All values below are estimates from a machine-learned model of what the named method would give, not calculations or measurements. Some random noise has been added.

The short answer is that the ML-predicted HSE06 capture energy (drop in energy on adding one neutral interstitial to the neutral cluster) for an extra carbon atom between lattice sites bound to a cluster of two Al substituted next to a vacancy in diamond-cubic Ge (Fd-3m) is about 5.4 eV.
In the case of a magnesium–carbon defect pair (Mg<sub>Si</sub>–C<sub>Ge</sub>) in zinc-blende SiGe (an ordered alloy), the binding energy (positive if they attract) (between neutral defects) from ML-predicted HSE06 is 1.48 eV.
The entry for the vacancy-centred C2Te2V cluster in germanium records the ML-predicted HSE06 total binding energy (energy released on assembling the neutral cluster from isolated neutral defects) as 5.65 eV.
The value we adopt for the ML-predicted HSE06 interstitial detachment energy (cost of moving the added interstitial far from the cluster, all species neutral) of diamond-cubic Ge (Fd-3m) containing a single tungsten interstitial attached to a vacancy decorated with four S on adjacent substitutional sites is about 2.3 eV.
The ML-predicted HSE06 result for the trap binding energy (last interstitial only, all species neutral, positive if trapped) of Ge containing a single hafnium interstitial attached to the InV cluster is 3.0 eV.
Going by ML-predicted HSE06, the complex binding energy for neutral defects (energy cost of separating the pair) for a Mg-on-Si substitution next to a F-on-Si substitution in zinc-blende Si₀.₅Ge₀.₅ (F4̄3m, cubic, an ordered alloy) should be 1.5 eV.
We report the ML-predicted HSE06 cluster binding energy (isolated neutral vacancy and dopants minus the neutral cluster) for the Be3GeV cluster in diamond cubic Si (Fd-3m) as 5.1 eV.
The table lists the ML-predicted HSE06 pair binding energy for neutral pair from neutral constituents (positive = bound) for a vacancy of Ge next to interstitial Pt in zinc-blende SiGe (F-43m, an ordered alloy) as 4.2 eV.
The short answer is that the ML-predicted HSE06 interstitial-to-cluster binding energy for an extra silver atom between lattice sites attached to a vacancy whose nearest neighbours include two Be in Ge (germanium) (remark: all defects neutral) is about 3.73 eV.
ML-predicted HSE06 puts the binding energy (positive if they attract) (between neutral defects) for S on Ge's site next to interstitial Co in diamond-cubic Ge (Fd-3m) at 1.5 eV.
Result for substitutional tungsten next to substitutional iron (WGe–FeGe) in Ge, ML-predicted HSE06 level, binding energy Eb (neutral pair from neutral constituents, energy cost of separating the pair): 1.8 eV.
